* DyMgGa2Fe5B6 (Cmce): ML-r²SCAN reflectivity at 450 nm 46.5 %
* Ca2RhMn3 (R-3m): ML-r²SCAN reflectivity at 450 nm 50.4 %
* Mn3Zn8Ni2Ir6Pd3 (P3m1): ML-r²SCAN reflectivity at 450 nm 54.1 %
* pyrite-type rhodium ditelluride: ML-r²SCAN reflectivity at 450 nm 51.4 %
* LuNb4In20Cu3 (I4mm): ML-r²SCAN reflectivity at 450 nm 61.6 %
* Hf2Zn9Sn (Pm): ML-r²SCAN reflectivity at 450 nm 59.8 %
* SrRhPd2H (P4/mmm): ML-r²SCAN reflectivity at 450 nm 47.2 %
* Ba4SrLaIn4 (P-3m1): ML-r²SCAN reflectivity at 450 nm 54.9 %
* La4Zr13 (C2/m): ML-r²SCAN reflectivity at 450 nm 60.9 %
* Ca4Fe8GeC7 (I4/mmm): ML-r²SCAN reflectivity at 450 nm 39.7 %
* Mn2RhAu6 (C2/m): ML-r²SCAN reflectivity at 450 nm 54.7 %
* ErZnSn3 (Cmmm): ML-r²SCAN reflectivity at 450 nm 63.9 %
* AuSi3Se4 (I4/mmm): ML-r²SCAN+rVV10 reflectivity at 450 nm 46.9 %
* Ba7SrSc2As9Pd9N2 (P-3m1): ML-r²SCAN reflectivity at 450 nm 36.2 %
* YRhIn (P-62m): ML-r²SCAN reflectivity at 450 nm 51.8 %
* HfIn5Zn2 (I4/mmm): ML-r²SCAN reflectivity at 450 nm 72.1 %